Machine-learning estimates for possibly hypothetical materials (not simulated directly)

* GaGe4Ir2La2Pd (P-4m2): ML-r²SCAN plasma frequency 4.1 eV
* ZrTe2/1L-Sb2Te3: ML-r²SCAN+rVV10 unrelaxed work of separation 0.3 J/m²
* rhombohedral RbHoSe2 (10-11) grown on cubic ScN (100): ML-r²SCAN+rVV10 with HSE06 band edges (remark: 4f levels left out) valence offset (film less substrate) -1.4 eV
* Na2PtSe2 (Cmc2_1), As_Se, in the growth that favours it most: ML-r²SCAN with HSE06 band edges (remark: further charges may be stable) formation energy with Fermi level in mid gap 1.1 eV